1. Rb2Se in Fm-3m, interstitial Rb: ML-DD-RSH-CAM (remark: further charges may be stable) (+1/0) charge transition level above the VBM 4.18 eV